Estimates for ideal, clean interfaces

I4/mcm Hf2Si(001) on P42/mnm CrO2(100) by estimated r2SCAN+rVV10 => work of separation 4.2 J/m2
Pm-3m MgAu(110) on Pnnm In4Te3(010) by estimated r2SCAN+rVV10 (remark: this method failed a lab check: work of separation) => work of separation 0.4 J/m2
Fm-3m HfB12(111) on C2/m MnPS3(001) by estimated r2SCAN+rVV10 (remark: this method failed a lab check: work of separation) => work of separation 1.2 J/m2
I41/amd Sn(101) on P213 RhSi(111) by estimated r2SCAN+rVV10 => work of separation 2.6 J/m2
I4/m Ta4N5(100) on Fddd RuGa2(010) by estimated r2SCAN+rVV10 (remark: this method failed a lab check: work of separation) => work of separation 2.4 J/m2
tetragonal Nb4N5(001)/β-CdUO4(010) by estimated r2SCAN+rVV10 (remark: this method failed a lab check: work of separation) => work of separation 1.9 J/m2
F-43m InSb(110) on Fm-3m NaCl(100) by estimated r2SCAN+rVV10 => work of separation 0.2 J/m2
Pm-3m CuAu3(100) on Fm-3m Ag(100) by estimated r2SCAN+rVV10 => work of separation 3 J/m2